## amorphous Nb44Zr43W13 oxide
ML-DFT (r2SCAN) results
remark: a learned potential made the glass
static dielectric constant: 20.1

## amorphous Hf91Sr9 oxynitride with 17% N
ML-DFT (r2SCAN) results
remark: a learned potential made the glass
static dielectric constant: 20.1

## non-crystalline Nb<sub>0.85</sub>Hf<sub>0.15</sub>O<sub>2.425</sub>
ML-DFT (r2SCAN) results
remark: a learned potential made the glass
static dielectric constant: 22.3

## non-crystalline P<sub>0.49</sub>Ti<sub>0.25</sub>Ge<sub>0.26</sub>O<sub>2.245</sub>
ML-DFT (r2SCAN) results
remark: a learned potential made the glass
static dielectric constant: 8.1

## non-crystalline Ge<sub>25</sub>Se<sub>10</sub>Si<sub>32</sub>Te<sub>33</sub>
ML-DFT (r2SCAN) results
remark: a learned potential made the glass
static dielectric constant: 15.7

## amorphous La44Te29Al16As11 oxide
ML-DFT (r2SCAN) results
remark: a learned potential made the glass
static dielectric constant: 16.7

## non-crystalline B<sub>11</sub>Ge<sub>11</sub>S<sub>39</sub>Se<sub>39</sub>
ML-DFT (r2SCAN) results
remark: a learned potential made the glass
static dielectric constant: 6.20

## non-crystalline Si<sub>0.77</sub>Al<sub>0.18</sub>Y<sub>0.05</sub>O<sub>x</sub>N<sub>y</sub> (N/(N+O) = 0.58)
ML-DFT (r2SCAN) results
remark: a learned potential made the glass
static dielectric constant: 8.1

## amorphous Ga80Zn20 oxide
ML-DFT (r2SCAN) results
remark: a learned potential made the glass
static dielectric constant: 11.5

## amorphous Ta54Hf22Al20Zr4 oxide
ML-DFT (r2SCAN) results
remark: a learned potential made the glass
static dielectric constant: 16.1

## non-crystalline Sr<sub>0.52</sub>B<sub>0.48</sub>O<sub>1.24</sub>
ML-DFT (r2SCAN) results
remark: a learned potential made the glass
static dielectric constant: 9.6

## non-crystalline Si<sub>0.7</sub>Ca<sub>0.18</sub>B<sub>0.12</sub>O<sub>1.76</sub>
ML-DFT (r2SCAN) results
remark: a learned potential made the glass
static dielectric constant: 5.39

## amorphous In78Mg13Al9 oxide
ML-DFT (r2SCAN) results
remark: a learned potential made the glass
static dielectric constant: 14.9

## non-crystalline In<sub>19</sub>Sn<sub>22</sub>Ta<sub>8</sub>Te<sub>51</sub>
ML-DFT (r2SCAN) results
remark: a learned potential made the glass
static dielectric constant: 32.7

## amorphous Mg25Te39Se36
ML-DFT (r2SCAN) results
remark: a learned potential made the glass
static dielectric constant: 19.8

## amorphous 60SnO$_{2}$–23ZnO–11MgO–6WO$_{3}$ (mol%)
ML-DFT (r2SCAN) results
remark: a learned potential made the glass
static dielectric constant: 14.6

## non-crystalline Sn<sub>0.45</sub>P<sub>0.2</sub>In<sub>0.19</sub>Si<sub>0.16</sub>O<sub>2.005</sub>
ML-DFT (r2SCAN) results
remark: a learned potential made the glass
static dielectric constant: 10.4

## amorphous Y59Ti41 oxide
ML-DFT (r2SCAN) results
remark: a learned potential made the glass
static dielectric constant: 21.9

## non-crystalline H<sub>53</sub>Ta<sub>17</sub>Y<sub>30</sub> (ρ = 1.887 g/cm³)
ML-DFT (r2SCAN) results
remark: a learned potential made the glass
static dielectric constant: 14.5

## amorphous Zr51La40Ni9 oxide
ML-DFT (r2SCAN) results
remark: a learned potential made the glass
static dielectric constant: 24.2

## non-crystalline As<sub>3</sub>P<sub>25</sub>Te<sub>72</sub>
ML-DFT (r2SCAN) results
remark: a learned potential made the glass
static dielectric constant: 32.0

## amorphous Hf58Sr23Pb19 oxynitride with 35% N
ML-DFT (r2SCAN) results
remark: a learned potential made the glass
static dielectric constant: 20.0

## non-crystalline Zr<sub>0.52</sub>Ba<sub>0.38</sub>Ti<sub>0.1</sub>O<sub>1.62</sub>
ML-DFT (r2SCAN) results
remark: a learned potential made the glass
static dielectric constant: 17.8

## non-crystalline Hf<sub>0.49</sub>Si<sub>0.32</sub>Al<sub>0.19</sub>O<sub>1.905</sub>
ML-DFT (r2SCAN) results
remark: a learned potential made the glass
static dielectric constant: 10.9

## non-crystalline Hf<sub>0.36</sub>Al<sub>0.31</sub>Mg<sub>0.24</sub>Ti<sub>0.09</sub>O<sub>1.605</sub>
ML-DFT (r2SCAN) results
remark: a learned potential made the glass
static dielectric constant: 14.6

## non-crystalline As<sub>23</sub>Sb<sub>23</sub>Te<sub>54</sub>
ML-DFT (r2SCAN) results
remark: a learned potential made the glass
static dielectric constant: 36.3

## non-crystalline B<sub>0.57</sub>Al<sub>0.28</sub>Zn<sub>0.15</sub>O<sub>1.425</sub>
ML-DFT (r2SCAN) results
remark: a learned potential made the glass
static dielectric constant: 6.01

## amorphous Pb52Nb21Hf16Bi11 oxide
ML-DFT (r2SCAN) results
remark: a learned potential made the glass
static dielectric constant: 22.7

## non-crystalline In<sub>0.71</sub>La<sub>0.14</sub>Sn<sub>0.09</sub>Zn<sub>0.06</sub>O<sub>1.515</sub>
ML-DFT (r2SCAN) results
remark: a learned potential made the glass
static dielectric constant: 17.2

## amorphous Si43Na31K26 oxide
ML-DFT (r2SCAN) results
remark: a learned potential made the glass
static dielectric constant: 6.44

## non-crystalline Si<sub>0.64</sub>Zr<sub>0.21</sub>Al<sub>0.15</sub>O<sub>1.925</sub>
ML-DFT (r2SCAN) results
remark: a learned potential made the glass
static dielectric constant: 6.36

## amorphous Pb52Ba38Ge10 oxide
ML-DFT (r2SCAN) results
remark: a learned potential made the glass
static dielectric constant: 15.0